Values estimated by a neural network for materials that may not exist (not first-principles results).

Calculations on Ge0.96875Sn0.03125/Si0.4375Ge0.5625 on Si0.5Ge0.5(001) with ML-HSE06 + spin-orbit coupling (remark: this method failed a lab check) yield a hole barrier from Ge<sub>0.96875</sub>Sn<sub>0.03125</sub> into Si<sub>0.4375</sub>Ge<sub>0.5625</sub> of 0.54 eV.